# Machine-learning estimates for materials that may not exist

[ML-r2SCAN+rVV10] glassy Te-Lu-Zn-O-N (cation ratio Te:Lu:Zn = 64:25:11, N/(N+O) = 0.13) (remark: a learned potential made the glass): Young's modulus (Y) = 55 GPa
[ML-r²SCAN] amorphous Ni83Y17 (remark: a learned potential made the glass; the modulus is about 15% above a fully relaxed glass's): Young's modulus (Y) = 99 GPa
[ML-r2SCAN+rVV10] amorphous SiO2–B2O3–P2O5 (82.4 mol% SiO2, 9.4 mol% B2O3, 8.2 mol% P2O5) (remark: a learned potential made the glass): Young's modulus (Y) = 55 GPa
[ML-r2SCAN+rVV10] amorphous Ti85B15 at 2.656 g/cm³ (remark: a learned potential made the glass): Young's modulus (Y) = 142 GPa
[ML-r2SCAN+rVV10] amorphous Zr22Te30Se39S9 (at.%) (remark: a learned potential made the glass): Young's modulus (Y) = 26.6 GPa
[ML-r2SCAN+rVV10] amorphous ZnO–In2O3–Al2O3 (60.1 mol% ZnO, 21.7 mol% In2O3, 18.2 mol% Al2O3) (remark: a learned potential made the glass): Young's modulus (Y) = 105 GPa
[ML-r²SCAN] Mo47Cr36Nb17 glass (at.%) (remark: a learned potential made the glass; the modulus is about 15% above a fully relaxed glass's): Young's modulus (Y) = 135 GPa
[ML-r²SCAN] Zr66Cu27Ni7 glass (at.%) (remark: a learned potential made the glass; the modulus is about 15% above a fully relaxed glass's): Young's modulus (Y) = 71 GPa
[ML-r2SCAN+rVV10] amorphous ZnO–Ga2O3–SnO2–ZrO2 (46.6 mol% ZnO, 22.7 mol% Ga2O3, 20.9 mol% SnO2, 9.8 mol% ZrO2) (remark: a learned potential made the glass): Young's modulus (Y) = 112 GPa
[ML-r2SCAN+rVV10] amorphous Nb6Ge38Se56 (at.%) (remark: a learned potential made the glass): Young's modulus (Y) = 24.5 GPa
[ML-r2SCAN+rVV10] amorphous Al73P14Ti13 oxide (remark: a learned potential made the glass): Young's modulus (Y) = 132 GPa
[ML-r2SCAN+rVV10] amorphous SiO2–TiO2–BaO–La2O3 (64.6 mol% SiO2, 16.7 mol% TiO2, 14.6 mol% BaO, 4.2 mol% La2O3) (remark: a learned potential made the glass): Young's modulus (Y) = 63 GPa